Calculated results with some random noise added

When the S<sub>N</sub>–O<sub>N</sub> pair in wurtzite gallium nitride in #186 is calculated with approximate HSE06, the transition level above valence band (+2/0) is 3.87 eV.
When the V<sub>O</sub> defect in HZO (HfZrO<sub>4</sub>) in #7 (an ordered alloy) is calculated with approximate HSE06, the transition level above valence band (-1/-2) is 5.71 eV.